Surrogate-model predictions

At the estimated HSE06 level, a complex of substitutional P on the O sublattice and the O vacancy in monoclinic HfO2 [P21/c] shows a binding energy of the complex formed via P_O(-1) + v_O(0) → P_O–v_O(-1) of 0.43 eV.

At the estimated HSE06 level, Ag substituting for C and Te on the Si sublattice on neighbouring sites in 4H-SiC [P63mc] shows a charge-neutral pair binding energy of 3.97 eV.

At the ML-estimated HSE06 level, a nearest-neighbor pair of interstitial sodium and carbon on the oxygen site in corundum (Al2O3) shows a charge-conserving binding energy for C_O(0) + Na_i(+1) → C_O–Na_i(+1) of 0.4 eV.

According to estimated HSE06, the Sr_Zr-Zn_Zr complex in baddeleyite (ZrO2) has a binding energy for all-neutral constituents of 1.42 eV.